# Predictions of a model fitted to DFT (not first-principles results)

Calculations on non-crystalline B0.73Si0.27O0.818N0.545 with ML-r2SCAN+rVV10 (remark: a learned potential made the glass) yield a gravimetric density of 2.1 g/cm3. Calculations on non-crystalline 53BaO·47TiO2 with ML-r2SCAN+rVV10 (remark: a learned potential made the glass) yield a gravimetric density of 4.7 g/cm3. With ML-r2SCAN+rVV10, we obtain for amorphous Zr65Hf26La9 oxide (remark: a learned potential made the glass) a gravimetric density of 6.6 g/cm3. Calculations on non-crystalline 58.1Nb2O5·29.1SiO2·12.8Al2O3 with ML-r2SCAN+rVV10 (remark: a learned potential made the glass) yield a gravimetric density of 3.7 g/cm3. Calculations on non-crystalline Si0.88B0.12O1.225N0.476 with ML-r2SCAN+rVV10 (remark: a learned potential made the glass) yield a gravimetric density of 2.4 g/cm3. Calculations on non-crystalline 69Al2O3·20Ta2O5·11La2O3 with ML-r2SCAN+rVV10 (remark: a learned potential made the glass) yield a gravimetric density of 5.0 g/cm3. With ML-r2SCAN+rVV10, we obtain for amorphous Si71K19Hf10 oxide (remark: a learned potential made the glass) a gravimetric density of 2.8 g/cm3. Calculations on a-W63Ti8P29 with ML-r2SCAN (remark: a learned potential made the glass) yield a gravimetric density of 14.1 g/cm3. With ML-r2SCAN+rVV10, we obtain for non-crystalline Si0.71Mg0.16Sc0.13O0.815N0.64 (remark: a learned potential made the glass) a gravimetric density of 2.9 g/cm3. Calculations on non-crystalline In15Ag6Te79 with ML-r2SCAN+rVV10 (remark: a learned potential made the glass) yield a gravimetric density of 6.0 g/cm3. With ML-r2SCAN+rVV10, we obtain for non-crystalline 46.7SiO2·42.2HfO2·8.3Y2O3·2.8La2O3 (remark: a learned potential made the glass) a gravimetric density of 5.6 g/cm3. With ML-r2SCAN+rVV10, we obtain for non-crystalline 91.3TiO2·8.7La2O3 (remark: a learned potential made the glass) a gravimetric density of 4.4 g/cm3.